None of the values below was calculated or measured; each is a machine-learned estimate of what the named method would yield. Some random noise has been added.

The ML-HSE06 data give the pair binding energy for neutral pair from neutral constituents (isolated defects minus complex) for an O dopant on a Se site complexed with a Sc dopant on a Zn site in zinc blende ZnSe as 1.53 eV.
Using ML-r²SCAN, we find that the energy of segregation (dopant at the optimal interface site minus dopant in the semiconductor) for a substitutional Bi atom where LaGe meets SiGe (110) (remark: an idealized interface) is about -1.5 eV.
[ML-HSE06] The pair dissociation energy (energy needed to split the neutral pair into isolated neutral defects) for a pair of adjacent defects in ML MoTe2 comprising the Se_Mo substitutional defect and a single F adatom is about 1.3 eV.
In the ML-HSE06 description of Au on Si's site next to Ca on Si's site in zinc-blende SiGe (F-43m, an ordered alloy), the binding energy (neutral pair from neutral constituents, positive means attraction) is 1.1 eV.
Our ML-HSE06 estimate of the binding energy E_b for neutral defects (isolated defects minus complex) for Ru on the Si site neighboring Sr on the Si site (RuSi–SrSi) in zinc-blende SiGe (F-43m, ordered alloy structure) is 1.0 eV.
The ML-r²SCAN data give the work of separation (relaxed separated slabs minus the joined interface, per unit area, with the impurity on its preferred side) for TiAl (101)/TaN-terminated ε-Fe2N-structured Ta2N (11-21) with Al at 8.8 atoms per nm² between film and substrate (remark: not checked against measurements) as 2.67 J/m2.
The segregation energy (minimum dopant energy over interface sites minus its energy within the semiconductor) obtained with ML-r²SCAN for one C atom in place of a host Si atom at the TiCu2Al/Si (111) interface (remark: an idealized interface) is about -1.0 eV.
The ML-r2SCAN+rVV10 number for the film-substrate work of separation (including relaxation, with the impurity remaining on the surface where it is more stable) of Cr (110) on HfO2 (101) (tetragonal zirconia type) with Zr impurities at 8.0e14 cm⁻² between them (remark: this method failed a lab check: a work of adhesion's change between two substrates) is about 1.7 J/m2.
In this work, the cumulative binding energy for a vacant site bordered by one Se and one N in substitutional positions in diamond-cubic Ge (#227) (remark: all defects neutral) at the ML-HSE06 level is about 3.8 eV.
In the case of the Na-Cl pair (Na_Cu–Cl_i) in Cu2O (Pn-3m, cubic), the binding energy (positive if they attract) (between neutral defects) from ML-HSE06 is about 1.0 eV.
